Estimates for ideal, clean interfaces

fcc Cu(100) on a rhombohedral ZrCl₂(0001) substrate by surrogate r2SCAN+rVV10 (remark: this method failed a lab check: work of separation) -> work of separation per unit area 0.36 J/m2
MAX-phase V₂GaC(0001) on a cubic BaMoO₃(110) substrate by surrogate r2SCAN+rVV10 -> work of separation per unit area 2.9 J/m2
Fm-3m HfC(100) on P63/mmc NiSb(0001) by surrogate r2SCAN+rVV10 -> work of separation per unit area 3.04 J/m2
cubic CoSi₂(110) on a hcp Lu(0001) substrate by surrogate r2SCAN+rVV10 -> work of separation per unit area 4.16 J/m2
rock-salt PaAs(100) on a hexagonal WC(11-20) substrate by surrogate r2SCAN+rVV10 -> work of separation per unit area 3.28 J/m2
β′-NbRu(101) on an orthorhombic W₂C(111) substrate by surrogate r2SCAN+rVV10 -> work of separation per unit area 4.71 J/m2
B20 PdGa(110) on a bcc Na(110) substrate by surrogate r2SCAN+rVV10 -> work of separation per unit area 1.51 J/m2
interface between Au(111) and Si-ended CoSi(111) by surrogate r2SCAN+rVV10 (remark: this method has passed no lab check, and failed one on pairs that react) -> interface separation energy 2.74 J/m2
interface between Ga(010) and Ti₂N(101) by surrogate r2SCAN+rVV10 (remark: this method has passed no lab check, and failed one on pairs that react) -> interface separation energy 2.64 J/m2
PbFCl-type BaHBr(001) on a cubic ZrO₂(111) substrate by surrogate r2SCAN+rVV10 -> work of separation per unit area 0.31 J/m2
Fm-3m Ca(110) on P-4m2 Ga2AsP(100) [zincblende (110)] by surrogate r2SCAN+rVV10 (remark: this method failed a lab check: work of separation) -> work of separation per unit area 2.32 J/m2
Cmcm Fe3Al2Si4(010) on Pm-3m YbHg(110) by surrogate r2SCAN+rVV10 -> work of separation per unit area 2.58 J/m2
hexagonal Yb₃Si₅(10-11) on a tetragonal AgGaSe₂(101) substrate by surrogate r2SCAN+rVV10 (remark: this method failed a lab check: work of separation) -> work of separation per unit area 1.48 J/m2
rhombohedral LaCuO₃(10-14) on an orthorhombic HfSi(110) substrate by surrogate r2SCAN+rVV10 -> work of separation per unit area 3.89 J/m2
A15 Nb₃Au(100) on an orthorhombic Sr₃GeO(010) substrate by surrogate r2SCAN+rVV10 (remark: this method failed a lab check: work of separation) -> work of separation per unit area 2.02 J/m2
hcp Er(10-10) on a Td-WTe₂(001) substrate by surrogate r2SCAN+rVV10 -> work of separation per unit area 1.65 J/m2